In₀.₉₅Ni₀.₀₅TaO₄ — ML-estimated bandgap: 4.85 eV